# Values estimated by a neural network for possibly hypothetical materials

With ML-r2SCAN, we obtain for Ho4Al3ZnIn3Co [C2/m] a resistivity times mean free path along best axis of 24.2 ×10⁻¹⁶ Ω m².
With ML-r2SCAN, we obtain for BaNi3S6 (barium nickel sulfide) [Amm2] a density of 4.03 g/cm³.
With ML-r2SCAN, we obtain for Ge6MoCr [P4/mmm] a daylight through a 10 nm film of 12.0 %.
Calculations on intermetallic Ca8PdMg2 [C2/m] with ML-r2SCAN yield a reflectance (550 nm) of 67.2 %.
Calculations on V8MnSc7O24 (vanadium manganese scandium oxide) [P-1] with ML-r2SCAN0 yield a density of 4.60 g/cm³.
With ML-r2SCAN, we obtain for La3Ti3Cu3NiRh3 [Imma] a magnetisation of 0.031 T.
With ML-HSE06, we obtain for NaSrAs3O9 [P-1] a reflectance below the gap of 0.0619.
With ML-r2SCAN, we obtain for YZrAlFe3CuNi [P63mc] a daylight through a 10 nm film of 23.3 %.